Estimated by a model fitted to DFT

ML-estimated r2SCAN run on ordered ferroelectric HZO [Pc, no. 7], Cuᵢ diffusion, q = +1 finished: migration barrier = 1.16 eV
surrogate HSE06 run on anatase TiO2 [I41/amd], Mo on Ti's site next to interstitial F (remark: shallow levels aren't counted) finished: transition level above valence band (+3/+2) = 0.6 eV
ML-HSE06 run on silicon (Si), complex of substitutional lithium and substitutional tin finished: binding energy (positive if they attract) (Li_Si(+1) + Sn_Si(0) → Li_Si–Sn_Si(+1)) = 0.75 eV
estimated r2SCAN run on diamond-cubic carbon [Fd3̄m, no. 227], Alᵢ diffusion, q = -1 finished: migration barrier = 3.3 eV
ML-estimated HSE06 run on 2H-MoS2 [P63/mmc], Cl on S's site next to O on S's site finished: binding energy (positive if they attract) (Cl_S(+1) + O_S(0) → Cl_S–O_S(+1)) = 0.16 eV
estimated HSE06 run on magnesium oxide (MgO), complex of an interstitial beryllium atom and an interstitial iron atom finished: binding energy (positive if they attract) (Fermi level at the valence band's top) = -1.87 eV
ML-HSE06 run on α-Al2O3 [R-3c], As on O's site next to Cl on O's site (remark: shallow levels aren't counted) finished: transition level above valence band (+5/+4) = 0.24 eV
surrogate HSE06 run on monoclinic gallium oxide, complex of molybdenum at the gallium position and molybdenum at the gallium position finished: binding energy (positive if they attract) (Fermi level at the host's own trapped hole's level) = -3.44 eV
estimated HSE06 run on zincblende GeSi, complex of cobalt at the silicon position and palladium at the germanium position, ordered alloy finished: binding energy (positive if they attract) (Fermi level at mid-gap) = 0.84 eV
ML-HSE06 run on tungstenite (tungsten disulfide) [P6₃/mmc, no. 194], complex of oxygen at the sulfur position and tin at the tungsten position (remark: shallow levels aren't counted) finished: transition level below conduction band (0/-1) = 1.27 eV
ML-estimated HSE06 run on baddeleyite-type hafnium oxide, complex of scandium at the hafnium position and an interstitial sodium atom finished: binding energy (positive if they attract) (between neutral defects) = 5.48 eV
estimated r2SCAN run on 3C-silicon carbide [F4̄3m, no. 216], Crᵢ diffusion, q = 0 finished: migration barrier = 2.49 eV
estimated HSE06 run on cubic scandium oxide [Ia3̄, no. 206], complex of iron at the scandium position and zirconium at the scandium position finished: binding energy (positive if they attract) (Fe_Sc(-1) + Zr_Sc(+1) → Fe_Sc–Zr_Sc(0)) = 0.45 eV
ML-HSE06 run on gallium phosphide (GaP), complex of strontium at the gallium position and an interstitial hydrogen atom finished: binding energy (positive if they attract) (Sr_Ga(-1) + H_i(+1) → Sr_Ga–H_i(0)) = 1.12 eV
estimated HSE06 run on zinc oxide (ZnO), complex of phosphorus at the zinc position and an interstitial beryllium atom finished: binding energy (positive if they attract) (P_Zn(+1) + Be_i(+2) → P_Zn–Be_i(+3)) = -0.72 eV
surrogate r2SCAN run on GaN [P63mc], Zr migration by the interstitial mechanism, wurtzite, charge +2 finished: migration barrier = 1.73 eV
ML-estimated r2SCAN run on tetragonal zirconia [P4₂/nmc, no. 137], Nᵢ diffusion, q = -1 finished: migration barrier = 1.13 eV
ML-predicted r2SCAN run on β-silicon nitride [P6₃/m, no. 176], Teᵢ diffusion, q = +2 finished: migration barrier = 0.21 eV
ML-estimated HSE06 run on zinc telluride (ZnTe), complex of indium at the zinc position and an interstitial manganese atom finished: binding energy (positive if they attract) (In_Zn(+1) + Mn_i(-1) → In_Zn–Mn_i(0)) = 0.5 eV
ML-HSE06 run on alpha-quartz SiO2 [P3221], Ca on Si's site next to interstitial Cu finished: binding energy (positive if they attract) (Fermi level at the conduction band's bottom) = -0.25 eV
ML-estimated HSE06 run on bixbyite indium oxide, complex of tin at the indium position and an interstitial chlorine atom finished: binding energy (positive if they attract) (between neutral defects) = -0.45 eV
ML-estimated HSE06 run on HfSiO4 [I41/amd], Ba on Si's site next to Br on O's site finished: binding energy (positive if they attract) (Ba_Si(-2) + Br_O(-1) → Ba_Si–Br_O(-3)) = 0.3 eV
ML-predicted HSE06 run on wurtzite BeO [P63mc], Be on O's site next to C on O's site finished: binding energy (positive if they attract) (Be_O(-4) + C_O(-2) → Be_O–C_O(-6)) = -2.27 eV
surrogate HSE06 run on zinc-blende GaAs [F-43m], As on Ga's site next to a vacancy of Ga (remark: shallow levels aren't counted) finished: transition level above valence band (+1/0) = 0.09 eV